Hg$_{2}$CdK$_{2}$Te$_{2}$S$_{12}$ (space group C2/m, No. 12) by ML-r2SCAN and r2SCAN+rVV10 -> static dielectric constant 14.4
Hg$_{2}$Mg$_{2}$Ag$_{2}$Tl$_{3}$LiS$_{10}$ (space group C222, No. 21) by ML-r2SCAN -> static dielectric constant 13.5
Ba3Te9Pb3WO30 (space group R3m) by ML-r2SCANh -> static dielectric constant 25.7
Sc$_{2}$Ba$_{4}$Te$_{2}$Se$_{5}$ (space group P4/mbm, No. 127) by ML-r2SCAN and r2SCAN+rVV10 -> static dielectric constant 15.4
MgSb2 (space group P21/c) by ML-r2SCAN and r2SCAN+rVV10 -> static dielectric constant 11.7
K6ZnS4 (space group Iba2) by ML-r2SCAN and r2SCAN+rVV10 -> static dielectric constant 6.8
FeSr$_{2}$O$_{3}$F (space group P4/nmm, No. 129) by ML-r2SCAN+U and HSE06 -> static dielectric constant 16.7
Gd$_{2}$O$_{2}$S (space group P$\bar{3}$m1, No. 164) by ML-r2SCAN -> static dielectric constant 14.3
W$_{2}$MgLa$_{4}$O$_{12}$ (space group P$\bar{1}$, No. 2) by ML-r2SCAN+U and HSE06 -> static dielectric constant 25.6
KTlFe2Cl8 (space group C2/m) by ML-r2SCAN+U+rVV10 and HSE06 -> static dielectric constant 7.2
Rb$_{2}$ClF$_{6}$ (space group I4/mmm, No. 139) by ML-PBE0 -> static dielectric constant 7.0
In$_{2}$BiS$_{4}$ (space group P4/nnc, No. 126) by ML-r2SCAN -> static dielectric constant 15.7
Ra2Cu2SeSF2 (space group P4mm) by ML-r2SCAN -> static dielectric constant 13.7
Hf$_{3}$Zn$_{3}$LuF$_{21}$ (space group C2/c, No. 15) by ML-PBE0 -> static dielectric constant 7.3
Li4YSc3O8 (space group Fmm2) by ML-r2SCAN and HSE06 -> static dielectric constant 24.0
Cd(H2SO4)2·2H2O (space group P21/c) by ML-r2SCAN and r2SCAN+rVV10 -> static dielectric constant 5.61
EuAsSe (space group P2$_{1}$/c, No. 14) by ML-r2SCAN -> static dielectric constant 17.6
RhScCl$_{6}$ (space group R$\bar{3}$, No. 148) by ML-r2SCAN -> static dielectric constant 6.7
ZnMnO3 (space group P-1) by ML-PBEsol+U -> static dielectric constant 17.6
Ac3MnInSe7 (space group P63) by ML-r2SCAN and HSE06 -> static dielectric constant 16.8
RbAg2Br2Cl (space group C2/m) by ML-r2SCAN+rVV10 and PBEsol -> static dielectric constant 7.6
Cu$_{2}$PO$_{4}$Cl (space group Pna2$_{1}$, No. 33) by ML-r2SCAN+U and HSE06 -> static dielectric constant 8.7
CsSbTe$_{2}$ (space group R$\bar{3}$m, No. 166) by ML-r2SCAN and r2SCAN+rVV10 -> static dielectric constant 53.3
MgTb$_{2}$Se$_{4}$ (space group Fd$\bar{3}$m, No. 227) by ML-r2SCAN -> static dielectric constant 12.9